L21 AlHfCo2(211) surface was studied in ML-r2SCAN, where its workfunction equals 3.84 eV.

Within ML-r2SCAN, the (0001) surface of Sc2Ni3Sn (P-3m1) is found to have an E_surf of 1.56 J/m².

VIr on Cd2SeTe(110) was studied in ML-r2SCAN, where its interfacial energy per unit area (γ_int) equals 1.40 J/m².

Within ML-r2SCAN+rVV10, a bilayer of SiAs2Te4 (remark: this method failed a lab check) is found to have a reversible work of separation per unit interface area of 0.341 J/m².

Within ML-r2SCAN+rVV10, a SrS(100) [Fm-3m]/BaO2(001) [I4/mmm] junction, coincidence cell 2 (remark: this method failed a lab check) is found to have a work of separation (WoS) of 0.46 J/m².

HgY2S3 (Cc) was studied in ML-DD-r2SCANH with spin-orbit coupling, where its predicted bandgap equals 1.88 eV.

Within ML-r2SCAN+rVV10, non-crystalline Si0.68Al0.24Ca0.08O0.72N0.72 (remark: a learned potential made the glass) is found to have a mass density of 2.87 g/cc.

Within ML-r2SCAN+rVV10, Ga(010) on Sr-ended SrHfO3(010) (orthorhombic perovskite structure) (remark: this method failed a lab check) is found to have an interfacial cleavage energy of 0.97 J/m².

Within ML-r2SCAN with hybrid band edges, a film of a-Ga2Zn2O5 on Si3Ge (remark: a learned potential made the glass; this method failed a lab check) is found to have a ΔEc (insulator relative to the semiconductor) of -0.48 eV.

Within ML-r2SCAN+rVV10, Cd(0001) on top of C-terminated WC(0001) (remark: this method failed a lab check) is found to have an interfacial cleavage energy of 2.15 J/m².

Within an ML model of a dielectric-dependent hybrid+SOC, SrSn0.25Ti0.75O3/CaSnO3 on SrZr0.5Ti0.5O3(001) (remark: this method failed a lab check) is found to have a ΔEc (second layer relative to the first layer) of 0.21 eV.

Within ML-r2SCAN with HSE06 band edges, a Ti substitutional on W in WRb2O4 (C2/m) (at the chemical potential limit most favorable to the defect) (remark: further charges may be stable) is found to have an E_form (EF at midgap) of 1.51 eV.